Rough figures, taken from calculations and perturbed at random

{"compound": "bulk hexagonal BN", "system": "Mg_B-Mg_B pair", "method": "approximate HSE06", "remark": "Mg_B–Mg_B can rearrange into a lower defect", "fixed-charge binding energy (q = 0) [eV]": 3.08}
{"compound": "hexagonal La2O3", "system": "substitutional Si on the La site in the first coordination shell of substitutional Sr on the La site", "method": "approximate HSE06", "+1/0 level relative to the VBM [eV]": 1.07}
{"compound": "AlAs", "system": "Hf_Al with a neighbouring V_Al in the -2 charge state, zinc-blende", "method": "approximate r2SCAN", "migration energy (in all three dimensions) [eV]": 1.57}
{"compound": "ZrO2", "system": "interstitial Pt atom [0], monoclinic", "method": "approximate r2SCAN", "remark": "The lowest form's or the saddle's largest moves, in the smaller cell and then in HSE06, add up to over 0.8 Å, so HSE06's value is less sure", "diffusion barrier (within the (1 0 0) plane) [eV]": 2.07}